Estimated by a model fitted to DFT

[ML-hybrid DFT (HSE06)] HfZrO4 (Pc, #7), Cr_i–Al_Zr center, an ordered alloy: E_b for neutral pair from neutral constituents (positive = bound) = 3.68 eV
[ML-predicted hybrid DFT (HSE06)] monoclinic HfO2 (P21/c), P on O's site next to interstitial Ni (remark: shallow levels aren't counted): (0/1-) acceptor level above the valence band = 3.55 eV
[ML-hybrid DFT (HSE06)] monoclinic ZrO2, Fe_i–C_Zr center: E_b for Fermi energy at the conduction band edge (positive = bound) = 1.94 eV
[ML-predicted hybrid DFT (HSE06)] rutile GeO2 (P42/mnm), Te on O's site next to interstitial Ge: E_b for Te_O× + Ge_i× -> (Te_O-Ge_i)× (positive = bound) = 0.64 eV
[ML-predicted hybrid DFT (HSE06)] theta-Al2O3, Li_Al–Ga_Al center (remark: shallow levels aren't counted): (1-/2-) double acceptor level above the valence band = 1.59 eV
[estimated hybrid DFT (HSE06)] 2H-MoS2 (P63/mmc, #194), Se_S–In_Mo center (remark: shallow levels aren't counted): (1-/2-) double acceptor level above the valence band = 0.5 eV
[ML-predicted hybrid DFT (HSE06)] ZnTe (F-43m), P on Te's site next to Si on Te's site: E_b for P_Te′ + Si_Te′′ -> (P_Te-Si_Te)′′′ (positive = bound) = -0.44 eV
[ML-predicted hybrid DFT (HSE06)] Si, Si_i–Ni_i center (remark: shallow levels aren't counted): (0/1-) acceptor level below the conduction band = 0.1 eV